Estimates from a network trained on simulations for materials that may not exist.

* Cu3TaTe4 (100) [P-43m] with a CaHBr (001) [P4/nmm] overlayer: ML-r²SCAN+rVV10 with HSE06 band edges band offset VBM(CaHBr) − VBM(Cu3TaTe4) -2.63 eV
* Dy2O3 (110) [Ia-3] with a CdS (11-20) [P6_3mc] overlayer: ML-r²SCAN+rVV10 with HSE06 band edges (remark: 4f levels left out) band offset VBM(CdS) − VBM(Dy2O3) 0.84 eV